Estimated by a model fitted to DFT

rock-salt MgO, interstitial Pt atoms in the +2 charge state
functional: ML-predicted HSE06
energy barrier for diffusion (excluding formation): 1.25 eV

rutile SnO2, vacancy-assisted Ge on Sn sites (with V_Sn), q = -4
functional: ML-r2SCAN
migration barrier: 2.31 eV

fcc Ag, F in interstitial configuration
functional: ML-predicted r2SCAN
activation energy for migration: 0.32 eV

In0.5Ga0.5As, with In and Ga in alternate (001) planes (the real alloy is mostly random), +3 state of vacancy-assisted I on As sites (with V_As)
functional: ML-estimated r2SCAN
migration barrier: 2.48 eV

TiO2 (I41/amd), interstitially diffusing Ba, q = +2, anatase
functional: estimated HSE06
diffusion barrier: 1.08 eV

LaAlO3 (R-3c), I interstitial, q = -1, rhombohedral
functional: ML-estimated r2SCAN
migration barrier: 1.24 eV

gallium(III) arsenide, interstitial vanadium diffusion, 3+ charge state
functional: ML-DFT (r2SCAN)
migration barrier: 1.41 eV

bixbyite Y2O3, diffusing Ga interstitials in charge state -1
functional: ML-predicted r2SCAN
hopping barrier for long-range diffusion: 1.07 eV